Task: estimate the ML-r²SCAN+rVV10 result for a-As0.31Se0.3Te0.26Ge0.13 (remark: a learned potential made the glass).
Answer: formation energy 0.0 eV/atom

Q: What does ML-r²SCAN+rVV10 give for a-Se0.85Ge0.11In0.04 (remark: a learned potential made the glass)?
A: The formation energy is -0.1 eV/atom.

Q: What does ML-r²SCAN+rVV10 give for a-Zn0.41Ti0.36Sn0.23O1.59 (remark: a learned potential made the glass)?
A: The formation energy is -2.3 eV/atom.

Task: estimate the ML-r²SCAN+rVV10 result for a-Zr0.48La0.43Hf0.09O1.78 (remark: a learned potential made the glass).
Answer: formation energy -3.7 eV/atom

Task: estimate the ML-r²SCAN+rVV10 result for a-Si0.58Ge0.28Ba0.14O1.86 (remark: a learned potential made the glass).
Answer: formation energy -2.7 eV/atom

Q: What does ML-r²SCAN+rVV10 give for a-Ge0.51S0.31Sb0.18 (remark: a learned potential made the glass)?
A: The formation energy is 0.0 eV/atom.

Q: What does ML-r²SCAN+rVV10 give for a-Hf0.59Y0.27Si0.14O1.86 (remark: a learned potential made the glass)?
A: The formation energy is -3.7 eV/atom.

Task: estimate the ML-r²SCAN+rVV10 result for a-Te0.4Si0.29Se0.2As0.11 (remark: a learned potential made the glass).
Answer: formation energy -0.1 eV/atom

Q: What does ML-r²SCAN+rVV10 give for amorphous Hf57Si25Ta18 oxide (remark: a learned potential made the glass)?
A: The formation energy is -3.4 eV/atom.

Q: What does ML-r²SCAN+rVV10 give for amorphous aluminum silicon oxynitride (Si/(Al+Si) = 0.26, N/(N+O) = 0.5) (remark: a learned potential made the glass)?
A: The formation energy is -2.2 eV/atom.

Task: estimate the ML-r²SCAN+rVV10 result for a-Ba0.42Al0.34Sc0.24O1.29 (remark: a learned potential made the glass).
Answer: formation energy -3.3 eV/atom

Task: estimate the ML-r2SCAN meta-GGA result for amorphous Ta0.67Si0.29Nb0.04 alloy (remark: a learned potential made the glass).
Answer: formation energy -0.2 eV/atom

Q: What does ML-r²SCAN+rVV10 give for a-Si0.95Zr0.05Ox (remark: a learned potential made the glass)?
A: The formation energy is -3.0 eV/atom.

Task: estimate the ML-r2SCAN meta-GGA result for amorphous W83La10Si7 (remark: a learned potential made the glass).
Answer: formation energy 0.4 eV/atom

Task: estimate the ML-r²SCAN+rVV10 result for amorphous Nb65La13Cu13Si9 oxide (remark: a learned potential made the glass).
Answer: formation energy -2.9 eV/atom

Task: estimate the ML-r²SCAN+rVV10 result for amorphous Si68Cu32 oxynitride with 42% N (remark: a learned potential made the glass).
Answer: formation energy -1.8 eV/atom

Task: estimate the ML-r²SCAN+rVV10 result for amorphous Zr56Nb25Mo19 oxide (remark: a learned potential made the glass).
Answer: formation energy -3.2 eV/atom

Q: What does ML-r²SCAN+rVV10 give for a-Sn0.61Nb0.21Ti0.1In0.08O2.06 (remark: a learned potential made the glass)?
A: The formation energy is -2.2 eV/atom.

Q: What does ML-r²SCAN+rVV10 give for amorphous SnO₂–MgO (88 mol% SnO₂, 12 mol% MgO) (remark: a learned potential made the glass)?
A: The formation energy is -1.8 eV/atom.

Task: estimate the ML-r²SCAN+rVV10 result for a-Si0.61K0.21P0.11Na0.07O1.64 (remark: a learned potential made the glass).
Answer: formation energy -2.8 eV/atom

Task: estimate the ML-r²SCAN+rVV10 result for a-Ba0.38Ta0.38Bi0.24O1.69 (remark: a learned potential made the glass).
Answer: formation energy -2.8 eV/atom

Q: What does ML-r²SCAN+rVV10 give for a-Si0.52Hf0.36Bi0.12O1.94 (remark: a learned potential made the glass)?
A: The formation energy is -3.1 eV/atom.

Q: What does ML-r²SCAN+rVV10 give for a-Pb0.33In0.29Nb0.28Na0.1O1.51 (remark: a learned potential made the glass)?
A: The formation energy is -2.2 eV/atom.

Q: What does ML-r²SCAN+rVV10 give for a-Nb0.71Si0.16Ti0.13O2.35 (remark: a learned potential made the glass)?
A: The formation energy is -2.9 eV/atom.

Task: estimate the ML-r²SCAN+rVV10 result for amorphous Si79P14Al7 oxide (remark: a learned potential made the glass).
Answer: formation energy -2.9 eV/atom

Task: estimate the ML-r²SCAN+rVV10 result for a-Se0.41Sb0.22Ag0.2Lu0.17 (remark: a learned potential made the glass).
Answer: formation energy -0.6 eV/atom

Task: estimate the ML-r²SCAN+rVV10 result for a-In0.57Se0.24Ge0.19 (remark: a learned potential made the glass).
Answer: formation energy -0.2 eV/atom

Q: What does ML-r²SCAN+rVV10 give for a-Si0.68Y0.2Al0.12O1.84 (remark: a learned potential made the glass)?
A: The formation energy is -3.2 eV/atom.

Q: What does ML-r2SCAN meta-GGA give for amorphous Fe0.84B0.13C0.03 alloy (remark: a learned potential made the glass)?
A: The formation energy is 0.1 eV/atom.

Q: What does ML-r²SCAN+rVV10 give for amorphous silicon magnesium oxynitride (Mg/(Si+Mg) = 0.28, N/(N+O) = 0.48) (remark: a learned potential made the glass)?
A: The formation energy is -2.0 eV/atom.

Task: estimate the ML-r²SCAN+rVV10 result for a-Te0.5Ge0.26Zr0.12Se0.12 (remark: a learned potential made the glass).
Answer: formation energy -0.2 eV/atom

Task: estimate the ML-r²SCAN+rVV10 result for a-Se0.59As0.27Ge0.14 (remark: a learned potential made the glass).
Answer: formation energy -0.1 eV/atom